Estimates for ideal, clean interfaces

Formula & Functional & Remark & Result \\
\hline
trigonal Te (10-10) covered by monoclinic AlNbO4 (110) & surrogate r2SCAN+rVV10 & - & ideal work of separation (W_sep) 0.4 J m⁻² \\
cubic HfMo2 (110) covered by tetragonal FeNi (101) & surrogate r2SCAN+rVV10 & - & ideal work of separation (W_sep) 4.2 J m⁻² \\
P4/mmm CuAu(001) on R-3m TlBiS2(0001) & surrogate r2SCAN+rVV10 & this method failed a lab check: work of separation & ideal work of separation (W_sep) 0.7 J m⁻² \\
Be(0001) on Ca-ended CaSnO3(010) (orthorhombic perovskite structure) & surrogate r2SCAN+rVV10 & this method failed a lab check: a work of adhesion's change between two substrates & separation work 1.5 J m⁻² \\
cubic SrSe (100) covered by cubic TmTl (110) & surrogate r2SCAN+rVV10 & this method failed a lab check: work of separation & ideal work of separation (W_sep) 0.8 J m⁻² \\
cubic VRh3 (111) covered by hexagonal Ti2AlC (0001) & surrogate r2SCAN+rVV10 & - & ideal work of separation (W_sep) 5.3 J m⁻² \\
cubic MgSe (100) covered by tetragonal CaWO4 (001) & surrogate r2SCAN+rVV10 & - & ideal work of separation (W_sep) 1.1 J m⁻² \\
rhombohedral Ba2NF (01-12) covered by hexagonal YbSi2 (11-20) & surrogate r2SCAN+rVV10 & this method failed a lab check: work of separation & ideal work of separation (W_sep) 0.6 J m⁻² \\
orthorhombic Ag2SeO4 (001) covered by orthorhombic Cu3Al (100) & surrogate r2SCAN+rVV10 & this method failed a lab check: work of separation & ideal work of separation (W_sep) 2 J m⁻² \\
I41/amd WB(001) on Fm-3m ScS(100) & surrogate r2SCAN+rVV10 & - & ideal work of separation (W_sep) 2.1 J m⁻² \\
cubic Ac (100) covered by hexagonal Tl (10-10) & surrogate r2SCAN+rVV10 & - & ideal work of separation (W_sep) 1.5 J m⁻² \\
cubic Ti2C (111) covered by orthorhombic Mo2C (101) & surrogate r2SCAN+rVV10 & - & ideal work of separation (W_sep) 4.9 J m⁻² \\
tetragonal ZnF2 (100) covered by cubic TmTl (110) & surrogate r2SCAN+rVV10 & this method failed a lab check: work of separation & ideal work of separation (W_sep) 2.1 J m⁻² \\
hexagonal Zr (10-10) covered by orthorhombic Pd7Se4 (110) & surrogate r2SCAN+rVV10 & - & ideal work of separation (W_sep) 4.2 J m⁻² \\
tetragonal NbBO4 (110) covered by cubic Cu (111) & surrogate r2SCAN+rVV10 & this method failed a lab check: work of separation & ideal work of separation (W_sep) 0.9 J m⁻² \\
Fm-3m Ir2P(100) on I4/mcm Ta2B(001) & surrogate r2SCAN+rVV10 & - & ideal work of separation (W_sep) 7.1 J m⁻² \\
orthorhombic CaH2 (001) covered by orthorhombic CaSO4 (001) & surrogate r2SCAN+rVV10 & - & ideal work of separation (W_sep) 0.4 J m⁻² \\
Mg(0001) on Al-ended LiAlO2(101) (γ-LiAlO2 structure) & surrogate r2SCAN+rVV10 & this method failed a lab check: a work of adhesion's change between two substrates & separation work 1.4 J m⁻² \\
orthorhombic Cu3Al (021) covered by tetragonal Hf3Si2 (111) & surrogate r2SCAN+rVV10 & - & ideal work of separation (W_sep) 3.1 J m⁻² \\
orthorhombic RuAl2 (111) covered by cubic Fe (110) & surrogate r2SCAN+rVV10 & this method failed a lab check: work of separation & ideal work of separation (W_sep) 3.1 J m⁻² \\
Fm-3m Pt(100) on Pnma CoB(110) & surrogate r2SCAN+rVV10 & - & ideal work of separation (W_sep) 4.6 J m⁻² \\
monoclinic Cu6Sn5 (001) covered by tetragonal NbPd3 (001) & surrogate r2SCAN+rVV10 & - & ideal work of separation (W_sep) 3.2 J m⁻² \\
cubic BaS (100) covered by cubic NdMg2 (100) & surrogate r2SCAN+rVV10 & this method failed a lab check: work of separation & ideal work of separation (W_sep) 0.9 J m⁻² \\
Cmcm Pd3Te2(010) on P21/c Pd7Se2(001) & surrogate r2SCAN+rVV10 & - & ideal work of separation (W_sep) 2.3 J m⁻² \\